Predictions of a model fitted to DFT for possibly hypothetical materials:

## Ba₃SiGeP₂ [P2₁/m, No. 11]
ML-r2SCAN+rVV10 results
interband ε2 (1.25 eV): 7.6

## BiNi₈Fe₄La₂Sb₄ [P2₁/m, No. 11]
ML-DFT-r2SCAN results
interband ε2 (1.25 eV): 25.3

## In₆RhP₂ [P-62m, No. 189]
ML-DFT-r2SCAN results
interband ε2 (1.25 eV): 40.3

## Au₅Y₄Ge₂ [P2/m, No. 10]
ML-DFT-r2SCAN results
interband ε2 (1.25 eV): 22.9

## Cu₂TiHfGe₄ [P4mm, No. 99]
ML-DFT-r2SCAN results
interband ε2 (1.25 eV): 29.1

## Sr2Pt3BiSi4 [P-4m2]
ML-DFT-r2SCAN results
interband ε2 (1.25 eV): 23.2

## Zn₁₇Hf₂ [R-3, No. 148]
ML-DFT-r2SCAN results
interband ε2 (1.25 eV): 34.8

## Pd₇Ca₂BaC₂ [R-3m, No. 166]
ML-DFT-r2SCAN results
interband ε2 (1.25 eV): 23.6

## SnPt₂Mg₃Ca₂ [P2, No. 3]
ML-DFT-r2SCAN results
interband ε2 (1.25 eV): 27.8

## Pd₈Cu₉Zn₃YLa₃ [Cmmm, No. 65]
ML-DFT-r2SCAN results
interband ε2 (1.25 eV): 27.2

## Sr6Co2Cu [C2/m]
ML-r2SCAN+rVV10 results
interband ε2 (1.25 eV): 18.9

## Al₂Zn₂Ba [I-4m2, No. 119]
ML-DFT-r2SCAN results
interband ε2 (1.25 eV): 17.6

## Sc₅C₄Pt [P4/mmm, No. 123]
ML-DFT-r2SCAN results
interband ε2 (1.25 eV): 18.6

## AlGaMgIr [Pmmm, No. 47]
ML-DFT-r2SCAN results
interband ε2 (1.25 eV): 13.1

## In₂CuCa [P4/nmm, No. 129]
ML-DFT-r2SCAN results
interband ε2 (1.25 eV): 28.6

## Ru₁₄IrAg [P4/mmm, No. 123]
ML-DFT-r2SCAN results
interband ε2 (1.25 eV): 73

## Rh₃La₂SrO₉ [P-3m1, No. 164]
ML-r2SCAN+U results
interband ε2 (1.25 eV): 1.50

## Rh₂Ba₅Sb [I4/mcm, No. 140]
ML-DFT-r2SCAN results
interband ε2 (1.25 eV): 13.9

## Rh₂Sn₅ScF₃ [Cmcm, No. 63]
ML-DFT-r2SCAN results
interband ε2 (1.25 eV): 14.0

## RhIr₂Sc₃ [Cmmm, No. 65]
ML-DFT-r2SCAN results
interband ε2 (1.25 eV): 35.8

## AgIn₃Zn₄AlPu₃Ba₂ [P4mm, No. 99]
ML-DFT-r2SCAN results
interband ε2 (1.25 eV): 33.8

## Au₂Pt₃Ni₂ [I4/mmm, No. 139]
ML-DFT-r2SCAN results
interband ε2 (1.25 eV): 38.1

## RhIr₂V₃Y [R-3m, No. 166]
ML-DFT-r2SCAN results
interband ε2 (1.25 eV): 38.7

## WSc₃B₇ [Cmcm, No. 63]
ML-DFT-r2SCAN results
interband ε2 (1.25 eV): 22.3

## Cu₂Ga₃AlMn₂Ti₁₂ [P3, No. 143]
ML-DFT-r2SCAN results
interband ε2 (1.25 eV): 33.9

## Ni₁₂Sc₄YDy [P2₁/m, No. 11]
ML-DFT-r2SCAN results
interband ε2 (1.25 eV): 38.7

## AlMg₂P [P4/mmm, No. 123]
ML-DFT-r2SCAN results
interband ε2 (1.25 eV): 9.8

## GaNiDy [Pnma, No. 62]
ML-DFT-r2SCAN results
interband ε2 (1.25 eV): 28.5

## CrTaGa [Imma, No. 74]
ML-DFT-r2SCAN results
interband ε2 (1.25 eV): 30.4

## AgCu3 [Cmmm]
ML-DFT-r2SCAN results
interband ε2 (1.25 eV): 1.11

## InSc₂N [Cmcm, No. 63]
ML-DFT-r2SCAN results
interband ε2 (1.25 eV): 15.4

## W₂Sc₂La [Pmm2, No. 25]
ML-DFT-r2SCAN results
interband ε2 (1.25 eV): 32.3